Rough figures, taken from calculations and perturbed at random

With approximate HSE06 hybrid DFT, we obtain for a nearest-neighbor C_Ga–Fe_Ga pair in wurtzite gallium nitride a (2+/+) CTL above the VBM of 0.26 eV.

With approximate HSE06 hybrid DFT, we obtain for a nearest-neighbor Y_Hf–Cu_i pair in baddeleyite-type hafnium oxide a (0/2-) CTL above the VBM of 5.13 eV.

With approximate HSE06 hybrid DFT, we obtain for C on O's site next to Ti on Al's site in alpha-Al2O3 (R-3c) (remark: C_O–Ti_Al(+7) may not be converged; C_O–Ti_Al(+5) may not be converged; the host may rearrange around C_O–Ti_Al(+7)) a (7+/5+) CTL above the VBM of 0.89 eV.

With approximate HSE06 hybrid DFT, we obtain for a nearest-neighbor Ge_Al–Va_N pair in w-aluminum nitride (remark: Ge_Al–v_N(-4) may not be converged; a lower state of Ge_Al–v_N(-3) may be missing) a (3-/4-) CTL above the VBM of 5.74 eV.